* CoF4Pd [C2/c, #15]: ML-r2SCAN meta-GGA transverse sound speed 1.99 km/s
* BiFe4 [I4/m]: ML-r2SCAN meta-GGA transverse sound speed 1.78 km/s
* BiGe2Ni9 [P4/mmm, #123]: ML-r2SCAN meta-GGA transverse sound speed 2.82 km/s
* C14H28CoN2O16P4 [P-1, #2]: ML-r2SCAN+rVV10 transverse sound speed 2.56 km/s
* AgCoMg2 [P4/mmm, #123]: ML-r2SCAN meta-GGA transverse sound speed 2.78 km/s
* Ca4LaPd5 [P4/mmm]: ML-r2SCAN meta-GGA transverse sound speed 1.96 km/s
* Ca2MgSe3 [P-3m1]: ML-r2SCAN meta-GGA transverse sound speed 3.08 km/s
* CaO6PtSb [P312, #149]: ML-r2SCAN meta-GGA transverse sound speed 2.73 km/s